Machine-learning estimates, not calculations

We ran ML-estimated r²SCAN+rVV10 on Fm-3m Co2MnSi(111) on I4/mcm Ta5Ge3(110) and found that its work of separation W$_{sep}$ is 4.63 J/m2. We ran ML-estimated r²SCAN+rVV10 on the TbNiSb(100)/NdSF(001) interface and found that its work of separation W$_{sep}$ is 1.41 J/m2. When the Ca$_{4}$P$_{2}$O(001)/barium bromide (100) interface is calculated with ML-estimated r²SCAN+rVV10, the work of separation W$_{sep}$ is 0.32 J/m2. We ran ML-estimated r²SCAN+rVV10 on the SrPd$_{2}$(100)/niobium diselenide (0001) interface and found that its work of separation W$_{sep}$ is 1.59 J/m2. We ran ML-estimated r²SCAN+rVV10 on the TmAu(110)/iron rhodium (110) interface and found that its work of separation W$_{sep}$ is 3.11 J/m2. We ran ML-estimated r²SCAN+rVV10 on titanium aluminide (101) on hafnium nitride (110) (remark: this method has passed no lab check, and failed one on pairs that react) and found that its work of separation W$_{sep}$ is 3.35 J/m2. When the LaRh(001)/CoPt(001) interface is calculated with ML-estimated r²SCAN+rVV10, the work of separation W$_{sep}$ is 3.5 J/m2. We ran ML-estimated r²SCAN+rVV10 on the scandium monogermanide (111)/molybdenum disilicide (001) interface and found that its work of separation W$_{sep}$ is 2.29 J/m2. When Fm-3m GdSb(100) on R32 Ni3S2(10-11) is calculated with ML-estimated r²SCAN+rVV10, the work of separation W$_{sep}$ is 1.55 J/m2. We ran ML-estimated r²SCAN+rVV10 on Mg(0001) on CaCO3(10−14) (calcite structure) (remark: this method failed a lab check: a work of adhesion's change between two substrates) and found that its work of separation W$_{sep}$ is 0.46 J/m2. We ran ML-estimated r²SCAN+rVV10 on the Zr$_{5}$Al$_{3}$C(10-10)/ScPt$_{3}$(100) interface and found that its work of separation W$_{sep}$ is 5.11 J/m2. When the copper diselenide (001)/copper aluminum disulfide (101) interface is calculated with ML-estimated r²SCAN+rVV10 (remark: this method failed a lab check: work of separation), the work of separation W$_{sep}$ is 0.63 J/m2. When R-3m Al4C3(0001) on R-3m KYS2(0001) is calculated with ML-estimated r²SCAN+rVV10, the work of separation W$_{sep}$ is 0.26 J/m2. When the cobalt monogermanide (001)/barium iodide (101) interface is calculated with ML-estimated r²SCAN+rVV10 (remark: this method failed a lab check: work of separation), the work of separation W$_{sep}$ is 0.83 J/m2. When the PtSb(10-10)/zirconium nitride (100) interface is calculated with ML-estimated r²SCAN+rVV10, the work of separation W$_{sep}$ is 1.44 J/m2. When the praseodymium dihydride (110)/Sr$_{3}$As$_{4}$(110) interface is calculated with ML-estimated r²SCAN+rVV10 (remark: this method failed a lab check: work of separation), the work of separation W$_{sep}$ is 1.09 J/m2. When P63/mmc Cd(10-10) on Pm-3m LaCd(110) is calculated with ML-estimated r²SCAN+rVV10, the work of separation W$_{sep}$ is 1.72 J/m2. When the RbHoO$_{2}$(10-11)/rubidium oxide (111) interface is calculated with ML-estimated r²SCAN+rVV10, the work of separation W$_{sep}$ is 0.47 J/m2. We ran ML-estimated r²SCAN+rVV10 on the yttrium diboride (10-11)/Cu$_{3}$Al(001) interface and found that its work of separation W$_{sep}$ is 2.58 J/m2. When the tantalum(100)/potassium auride oxide (100) interface is calculated with ML-estimated r²SCAN+rVV10 (remark: this method failed a lab check: work of separation), the work of separation W$_{sep}$ is 1.03 J/m2. When the zinc gallium selenide (100)/Ba$_{3}$GeO(010) interface is calculated with ML-estimated r²SCAN+rVV10, the work of separation W$_{sep}$ is 0.85 J/m2. We ran ML-estimated r²SCAN+rVV10 on the Co$_{2}$MnSi(110)/Pt$_{6}$Si$_{5}$(001) interface and found that its work of separation W$_{sep}$ is 3.46 J/m2. We ran ML-estimated r²SCAN+rVV10 on the bcc tungsten(110)/tin disulfide (0001) interface (remark: this method failed a lab check: work of separation) and found that its work of separation W$_{sep}$ is 3 J/m2. We ran ML-estimated r²SCAN+rVV10 on the ThNiSn(110)/tin dioxide (100) interface and found that its work of separation W$_{sep}$ is 2.47 J/m2.